Surrogate-model predictions

{"compound": "YPt2(111) deposited on Be(0001)", "method": "ML-r²SCAN+rVV10", "interface separation energy [J/m2]": 3.62}
{"compound": "FePd(001) deposited on Bi2SiO5(110)", "method": "ML-r²SCAN+rVV10", "remark": "this method failed a lab check: work of separation", "interface separation energy [J/m2]": 2.26}
{"compound": "MnSb(10-10) deposited on CuMnAs(001)", "method": "ML-r²SCAN+rVV10", "interface separation energy [J/m2]": 2.11}
{"compound": "Fe(110) deposited on LaMg2(100)", "method": "ML-r²SCAN+rVV10", "interface separation energy [J/m2]": 2.75}
{"compound": "Fd-3m LaRh2(110) on Fd-3m TiW(110) [bcc (110)]", "method": "ML-r²SCAN+rVV10", "interface separation energy [J/m2]": 4.36}
{"compound": "AgMg(110) on ZnWO4(010) (wolframite structure)", "method": "ML-r²SCAN+rVV10", "remark": "this method failed a lab check: a work of adhesion's change between two substrates", "work of interfacial separation per unit area [J/m2]": 1.02}
{"compound": "Pbam PbZrO3(011) on I4/mmm Bi2O2Te(112)", "method": "ML-r²SCAN+rVV10", "interface separation energy [J/m2]": 0.69}
{"compound": "VTc(110) deposited on ScAl3(110)", "method": "ML-r²SCAN+rVV10", "interface separation energy [J/m2]": 4.19}
{"compound": "Sr2Nb2O7(010) deposited on KZnF3(100)", "method": "ML-r²SCAN+rVV10", "interface separation energy [J/m2]": 0.95}
{"compound": "Sr(001) on LiNbO3(11−20) (lithium niobate structure)", "method": "ML-r²SCAN+rVV10", "remark": "this method failed a lab check: a work of adhesion's change between two substrates", "work of interfacial separation per unit area [J/m2]": 1.48}
{"compound": "R-3m NaTmS2(10-14) on P63/mmc BN(0001)", "method": "ML-r²SCAN+rVV10", "interface separation energy [J/m2]": 0.29}
{"compound": "Cu3Au(111) in contact with WB(110)", "method": "ML-r²SCAN+rVV10", "remark": "this method has passed no lab check, and failed one on pairs that react", "work of interfacial separation per unit area [J/m2]": 2.94}
{"compound": "Cu(111) deposited on PdSb2(110)", "method": "ML-r²SCAN+rVV10", "interface separation energy [J/m2]": 2.18}
{"compound": "ThP(100) deposited on YRh2(100)", "method": "ML-r²SCAN+rVV10", "interface separation energy [J/m2]": 2.66}
{"compound": "TiSi2(010) [Cmcm] deposited on Pm(0001)", "method": "ML-r²SCAN+rVV10", "interface separation energy [J/m2]": 3.13}
{"compound": "Cd(0001) in contact with NbB(111)", "method": "ML-r²SCAN+rVV10", "remark": "this method has passed no lab check, and failed one on pairs that react", "work of interfacial separation per unit area [J/m2]": 2.1}
{"compound": "LiBr(100) deposited on FeAs2(101)", "method": "ML-r²SCAN+rVV10", "interface separation energy [J/m2]": 0.36}
{"compound": "RhTe(10-10) deposited on Ta2C(01-11)", "method": "ML-r²SCAN+rVV10", "interface separation energy [J/m2]": 2.16}
{"compound": "CaTe(100) deposited on GaP(110)", "method": "ML-r²SCAN+rVV10", "interface separation energy [J/m2]": 0.32}
{"compound": "Tl(0001) in contact with PdSi(011)", "method": "ML-r²SCAN+rVV10", "remark": "this method has passed no lab check, and failed one on pairs that react", "work of interfacial separation per unit area [J/m2]": 1.4}
{"compound": "Ga(001) deposited on Pt(110)", "method": "ML-r²SCAN+rVV10", "interface separation energy [J/m2]": 4.25}
{"compound": "Au(110) deposited on In(110)", "method": "ML-r²SCAN+rVV10", "interface separation energy [J/m2]": 2.1}
{"compound": "Cr(110) in contact with B-ended NbB2(0001)", "method": "ML-r²SCAN+rVV10", "remark": "this method has passed no lab check, and failed one on pairs that react", "work of interfacial separation per unit area [J/m2]": 4.87}
{"compound": "C2/m NbAs2(001) on P21/m V2O5(001)", "method": "ML-r²SCAN+rVV10", "remark": "this method failed a lab check: work of separation", "interface separation energy [J/m2]": 2.14}